ML-HSE gives La5NiSnS5 (space group P63mc) a predicted band gap of 0.00 eV.
ML-r2SCAN+U predicts that the (001) face of strontium manganese diphosphate (space group P2₁/c) (from the bulk band edges) has an ionization potential (IP) of 6.11 eV.
ML-r²SCAN predicts that the neutral Sr vacancy (V_Sr) in SrPd₃Cu₂ (space group P6/mmm) (Sr-rich limit) has an energy of formation of 4.32 eV.
ML-r2SCAN+rVV10 gives AlInP₂ (100) [zincblende (110)] grown on BaZrO₃ (110) (remark: this method failed a lab check) an ideal work of separation (W_sep) of 1.84 J/m^2.
ML-r2SCAN+rVV10 gives a-Al₀.₅₃Si₀.₄₇OxNy (N/(N+O) = 0.6) (remark: a learned potential made the glass) a Young's modulus E of 199 GPa.
ML-r2SCAN+rVV10 with HSE06 band edges gives P21/m HfSe3(001) on P21/c Ba2TiO4(10-1) a valence band step from Ba₂TiO₄ to HfSe₃ of 0.76 eV.
ML-r²SCAN gives LiAsTe (space group C2/m) a bare plasma frequency ωpl of 3.34 eV.
ML-r2SCAN+rVV10 predicts that C₁₃H₁₁IO (space group P1̄) has an electron effective mass of 5.3 m₀.